Rough figures, taken from calculations and perturbed at random

Calculations on Sn_i diffusion in yttrium fluoride (Pnma, No. 62) (orthorhombic, neutral) with approximate DFT-r2SCAN yield a migration barrier (along [0 1 0]) of 0.82 eV.
Calculations on copper-vacancy-assisted migration of copper-site platinum in copper (Fm-3m, No. 225) (fcc) with approximate DFT-r2SCAN yield a migration barrier (in all three dimensions) of 0.85 eV.
With approximate DFT-HSE06, we obtain for Ti_i diffusion in tungsten disulfide (P63/mmc, No. 194) (bulk 2H, +1 charge state, unpaired electrons: 3) a migration barrier (within the (0 0 1) plane) of 0.71 eV.
With approximate DFT-r2SCAN, we obtain for Cu_i diffusion in germanium dioxide (P3121, No. 152) (α-quartz, +1 charge state) a migration barrier (along [0 0 1]) of 0.14 eV.
With approximate DFT-r2SCAN, we obtain for oxygen-vacancy-assisted migration of oxygen-site chlorine in beryllium oxide (P63mc, No. 186) (wurtzite, +1 charge state) (remark: At the highest saddle the closed shell isn't the lowest electronic state) a migration barrier (within the (0 0 1) plane) of 5.59 eV.
With approximate DFT-r2SCAN, we obtain for Au_i diffusion in cuprous oxide (Pn-3m, No. 224) (cuprite, -1 charge state) (remark: The lowest form's or the saddle's largest moves, in the smaller cell and then in HSE06, add up to over 0.8 Å, so HSE06's value is less sure) a migration barrier (in all three dimensions) of 0.67 eV.
With approximate DFT-r2SCAN, we obtain for Zr migration by the interstitial mechanism in LaAlO3 (R-3c) (rhombohedral, charge +4) (remark: In r2SCAN a form with the displaced host atom further from the guest, or the host further rearranged, lies up to 0.5 eV below the lowest compact form) a migration barrier (in all three dimensions) of 2.82 eV.
With approximate DFT-HSE06, we obtain for Br_i diffusion in gallium antimonide (F-43m, No. 216) (zinc-blende, -1 charge state) (remark: In r2SCAN, at the highest saddle, a mostly filled level lies 0.26 eV above the host's conduction edge, so with that method's gap the defect may not hold this charge there) a migration barrier (in all three dimensions) of 0.94 eV.
With approximate DFT-HSE06, we obtain for Co migration by the interstitial mechanism in SiGe (F-43m) (ordered zinc-blende, charge +1, unpaired electrons: 2) a migration barrier (in all three dimensions) of 0.94 eV.
Calculations on Pd_i diffusion in gallium arsenide (F-43m, No. 216) (zinc-blende, neutral) with approximate DFT-r2SCAN yield a migration barrier (in all three dimensions) of 0.55 eV.
With approximate DFT-r2SCAN, we obtain for Ag_i diffusion in disilicon dinitride oxide (Cmc21, No. 36) (orthorhombic, neutral, unpaired electrons: 1) a migration barrier (along [0 0 1]) of 0.56 eV.
Calculations on vanadium migration by the interstitial mechanism in InGaZnO4 (P2/m) (ordered crystalline, charge +4, unpaired electrons: 1) with approximate DFT-HSE06 (remark: In r2SCAN a form with the displaced host atom further from the guest, or the host further rearranged, lies up to 0.4 eV below the lowest compact form) yield a migration barrier (along [0 1 0]) of 1.34 eV.